ScNbIr2Al2 (space group R3m); ML-r2SCAN; maximum phonon gap: 27 cm-1
tetragonal PrFe$_{2}$H$_{2}$C (space group I4/mmm, #139); ML-r2SCAN; maximum phonon gap: 573 cm-1
monoclinic Au$_{2}$YF$_{8}$ (space group C2/m, #12); ML-r2SCAN+rVV10; maximum phonon gap: 43 cm-1
Sc2TiO5 (space group Pnma); ML-r2SCAN; maximum phonon gap: 14 cm-1
trigonal CaZnMnF$_{6}$ (space group P-31c, #163); ML-r2SCAN+U; maximum phonon gap: 4 cm-1
rhombohedral SrHgO$_{2}$ (space group R-3m, #166); ML-r2SCAN; maximum phonon gap: 254 cm-1
Zr2N (space group P42/mnm); ML-r2SCAN; maximum phonon gap: 148 cm-1
trigonal BaMn$_{2}$Bi$_{2}$ (space group P-3m1, #164); ML-r2SCAN+rVV10; maximum phonon gap: 21 cm-1
orthorhombic BaYCuSe$_{3}$ (space group Cmcm, #63); ML-r2SCAN; maximum phonon gap: 0 cm-1
Rh2VNi (space group Fm-3m); ML-r2SCAN; maximum phonon gap: 0 cm-1
monoclinic Ba$_{5}$In$_{3}$HfTa$_{3}$O$_{18}$ (space group C2/m, #12); ML-r2SCAN; maximum phonon gap: 65 cm-1
triclinic Be$_{4}$CdPo$_{5}$ (space group P1, #1); ML-r2SCAN; maximum phonon gap: 200 cm-1
monoclinic KIrF$_{5}$ (space group C2/c, #15); ML-r2SCAN; maximum phonon gap: 61 cm-1
monoclinic Sr$_{3}$Li$_{3}$As$_{3}$Pb$_{2}$O$_{7}$ (space group Cc, #9); ML-r2SCAN; maximum phonon gap: 58 cm-1
triclinic BiCdS$_{2}$Br (space group P-1, #2); ML-r2SCAN; maximum phonon gap: 11 cm-1
Sr2CuNiPt (space group P4/nmm); ML-r2SCAN; maximum phonon gap: 11 cm-1
orthorhombic MgHfN$_{2}$ (space group Pna2$_{1}$, #33); ML-r2SCAN; maximum phonon gap: 39 cm-1
cubic Ta$_{3}$Al$_{2}$C (space group P4$_{1}$32, #213); ML-r2SCAN; maximum phonon gap: 242 cm-1
cubic Cs$_{2}$Bi$_{2}$Al$_{2}$O$_{7}$ (space group Pn-3m, #224); ML-r2SCAN; maximum phonon gap: 154 cm-1
MgNiSi2P4 (space group I-4); ML-r2SCAN; maximum phonon gap: 27 cm-1
hexagonal Ca$_{3}$ZnMo$_{4}$N$_{8}$ (space group P6$_{3}$/mmc, #194); ML-r2SCAN; maximum phonon gap: 35 cm-1
cubic Ra$_{2}$ThSnO$_{6}$ (space group Fm-3m, #225); ML-r2SCAN; maximum phonon gap: 102 cm-1
monoclinic Zn$_{2}$NiSO$_{6}$ (space group C2/c, #15); ML-r2SCAN+U; maximum phonon gap: 57 cm-1
Ca5Cu4S7 (space group P63/mmc); ML-r2SCAN; maximum phonon gap: 5 cm-1
orthorhombic dicalcium stannate (Ca$_{2}$SnO$_{4}$) (space group Pbca, #61); ML-r2SCAN; maximum phonon gap: 15 cm-1
monoclinic PtGeF$_{6}$ (space group C2/m, #12); ML-r2SCAN+rVV10; maximum phonon gap: 62 cm-1
tetragonal Tl$_{2}$CdCl$_{2}$F$_{2}$ (space group I4/mmm, #139); ML-r2SCAN+rVV10; maximum phonon gap: 16 cm-1
cubic Zr$_{2}$Ni$_{21}$B$_{6}$ (space group Fm-3m, #225); ML-r2SCAN; maximum phonon gap: 115 cm-1
Y2O2(CN2) (space group P63/mmc); ML-r2SCAN; maximum phonon gap: 723 cm-1
monoclinic PrLa$_{3}$S$_{6}$ (space group P2$_{1}$/m, #11); ML-r2SCAN; maximum phonon gap: 6 cm-1
orthorhombic YNO$_{3}$ (space group Pnma, #62); ML-r2SCAN; maximum phonon gap: 393 cm-1
rhombohedral Ta$_{3}$Si$_{3}$GeMo$_{4}$W (space group R3m, #160); ML-r2SCAN; maximum phonon gap: 25 cm-1